| crystal | functional | remark | hole barrier [eV] |
|---|---|---|---|
| Rh2Sb–GaN(000-1) interface | ML-r2SCAN with HSE06 band edges | this method failed a lab check | 1.27 |